{"compound": "Ca7Mg9Ga5Sn7Pt7", "space_group": "#36", "method": "ML-r²SCAN", "orientation-averaged linear expansion coefficient α(300 K) [ppm/°C]": 14}